* BaY2MgO5 [Immm]: ML-r2SCAN ω_max 781 cm⁻¹
* Pd2CrGe3 [Pnma]: ML-r2SCAN 11 component of the elastic stiffness tensor in Voigt notation 176 GPa